Estimates, from a fitted model

# ML-estimated thermal conductivity [W m⁻¹ K⁻¹]; ML-estimated melting point T_m [kelvin]
TaAg3Se0.1S3.9 | 0.79 1100
NdZrH3O5 | 1.81 1344
BaTc2H2O9 | 1.62 784
AgLiO [No. 139] | 2.95 1062
Ge2Ta2O | 10.8 1794
KSrBe2Au2O6F [No. 176] | 2.12 1337
Er0.05La0.95CuSeO | 2.21 1744
V4NiS8 | 2.47 1329
SrFPbBiSe3 [No. 129] | 0.70 1164
Zr0.95Sc0.05O1.926 | 5.1 2608
Ca2ZrSnO6 | 3.91 2483
Cr4Sb3Se | 6.3 1335
As4S9 | 2.81 543
CsCd2Cl5 [I4/mcm] | 0.67 787
Dy2SnO5 | 3.70 2314
Cs2Cd3O4 | 1.69 1248
Cd3Ni(OH)6Cl2 | 1.96 973
EuOSb | 2.62 1584
SnTeSe | 1.59 867
Ge0.3Mg2Si0.7 | 3.99 1347
dipotassium pentaselenide | 0.90 623
NaP2 | 2.01 814
CrCoSb [No. 216] | 7.0 1417
TmAlZnTe2S2 | 1.14 1366
TlB7S11 | 2.28 806
Tl9InTe6 | 0.384 819
HoC0.04N0.96 | 8.8 3054
Mn4As6N12O [No. 217] | 8.0 1195
LiAl3CS3 | 8.4 1765
W4Se5S3 | 35.4 1598
CuAsRh | 8.9 1246
Tb2CdS4 | 2.62 1760